Estimated by a model fitted to DFT

the NbAs (101)/HfSe2 (0001) interface was studied in ML-estimated r2SCAN+rVV10 (remark: this method failed a lab check: work of separation), where its work of separation per unit area equals 0.51 J m-2.
Within ML-estimated r2SCAN+rVV10, the ZnIn2Te4 (100)/SiC (100) [F-43m] interface is found to have a work of separation per unit area of 2.48 J m-2.
Within ML-estimated r2SCAN+rVV10, P63/mmc Sr(10-11) on Pm-3m SmRh(110) is found to have a work of separation per unit area of 1.57 J m-2.
Within ML-estimated r2SCAN+rVV10, Cmc21 MoP2(010) on Fm-3m Cu(110) is found to have a work of separation per unit area of 2.19 J m-2.